compound	theory	conduction offset (film less substrate) [eV]
SrMg2Sb2(0001) with a NaHF2(01-12) overlayer	ML-r²SCAN+rVV10 with HSE06 band edges	1.0